# Learned estimates of DFT results for known or invented materials (not simulated directly)

tetragonal HgCdBe2Te4 in I-4
functional: ML-r2SCAN
remark: without LO-TO splitting
highest phonon wavenumber at q = 0 (without LO–TO splitting): 442 1/cm

tetragonal CrRuO4 in I4_1md
functional: ML-r²SCAN+U
remark: without LO-TO splitting
highest phonon wavenumber at q = 0 (without LO–TO splitting): 746 1/cm

orthorhombic EuCuScS3 in Cmcm
functional: ML-r²SCAN+rVV10
remark: without LO-TO splitting
highest phonon wavenumber at q = 0 (without LO–TO splitting): 341 1/cm

triclinic CuSnF6 in P-1
functional: ML-r2SCAN
remark: without LO-TO splitting
highest phonon wavenumber at q = 0 (without LO–TO splitting): 606 1/cm

triclinic Ag3Mg(TiO3)(AsO4) in P1
functional: ML-r2SCAN
remark: without LO-TO splitting
highest phonon wavenumber at q = 0 (without LO–TO splitting): 822 1/cm

orthorhombic SrRbF4 in C222_1
functional: ML-r2SCAN
remark: without LO-TO splitting
highest phonon wavenumber at q = 0 (without LO–TO splitting): 406 1/cm

BaCa4S5 in I4/mmm
functional: ML-r2SCAN
remark: without LO-TO splitting
highest phonon wavenumber at q = 0 (without LO–TO splitting): 306 1/cm

C30H37NO6 in P1
functional: ML-r2SCAN
remark: without LO-TO splitting
highest phonon wavenumber at q = 0 (without LO–TO splitting): 3151 1/cm

monoclinic CdTiNb2O8 in C2
functional: ML-r²SCAN+U
remark: without LO-TO splitting
highest phonon wavenumber at q = 0 (without LO–TO splitting): 847 1/cm

orthorhombic PrO(NO3) in Aem2
functional: ML-r2SCAN
remark: without LO-TO splitting
highest phonon wavenumber at q = 0 (without LO–TO splitting): 1634 1/cm

Ag3USe4 in P-43m
functional: ML-r2SCAN
remark: without LO-TO splitting
highest phonon wavenumber at q = 0 (without LO–TO splitting): 207 1/cm

triclinic Ca2AgGa in P1
functional: ML-r2SCAN
remark: without LO-TO splitting
highest phonon wavenumber at q = 0 (without LO–TO splitting): 208 1/cm

monoclinic Zr2Sb2PbO10 in Cm
functional: ML-PBE0
remark: without LO-TO splitting
highest phonon wavenumber at q = 0 (without LO–TO splitting): 832 1/cm

monoclinic CaWO4 in P2_1/c
functional: ML-r2SCAN
remark: without LO-TO splitting
highest phonon wavenumber at q = 0 (without LO–TO splitting): 931 1/cm

rhombohedral Sc3CrS6 in R-3
functional: ML-r2SCAN
remark: without LO-TO splitting
highest phonon wavenumber at q = 0 (without LO–TO splitting): 366 1/cm

rhombohedral ScPSe2O2 in R3
functional: ML-r2SCAN
remark: without LO-TO splitting
highest phonon wavenumber at q = 0 (without LO–TO splitting): 947 1/cm

monoclinic Cu2Be2GeO5 in Cc
functional: ML-r²SCAN+U
remark: without LO-TO splitting
highest phonon wavenumber at q = 0 (without LO–TO splitting): 908 1/cm

monoclinic HfTiV2As4O16 in P2_1/m
functional: ML-r²SCAN+U+rVV10
remark: without LO-TO splitting
highest phonon wavenumber at q = 0 (without LO–TO splitting): 985 1/cm

rhombohedral MnS in R3m
functional: ML-r²SCANh
remark: without LO-TO splitting
highest phonon wavenumber at q = 0 (without LO–TO splitting): 306 1/cm

monoclinic Sr4Mg8Sn3Ge3 in C2/m
functional: ML-r2SCAN
remark: without LO-TO splitting
highest phonon wavenumber at q = 0 (without LO–TO splitting): 282 1/cm

orthorhombic CsTlI4 in P2_12_12_1
functional: ML-r²SCAN+rVV10
remark: without LO-TO splitting
highest phonon wavenumber at q = 0 (without LO–TO splitting): 155 1/cm

Na2Li6PtO6 in R-3
functional: ML-r²SCANh
remark: without LO-TO splitting
highest phonon wavenumber at q = 0 (without LO–TO splitting): 659 1/cm

monoclinic La2Ti3O9 in C2/m
functional: ML-r2SCAN
remark: without LO-TO splitting
highest phonon wavenumber at q = 0 (without LO–TO splitting): 831 1/cm

Rb2Ti2O5 in C2/m
functional: ML-HSE06
remark: without LO-TO splitting
highest phonon wavenumber at q = 0 (without LO–TO splitting): 896 1/cm